Approximate values from a learned model for materials that may not exist.

| Crystal | Space group | Case | Functional | O adsorption energy (RPBE) [eV] |
|---|---|---|---|---|
| Ca2Co2In | Cmmm | (010) surface | ML-RPBE | -1.51 |